Machine-learning estimates, not calculations

formula  space group  case  theory  remark  E(-2/-4) − E_VBM [eV]
HfO2  Pca21  Li replacing a Hf atom next to an Y_Hf substitution  surrogate HSE06  shallow levels aren't counted  2.01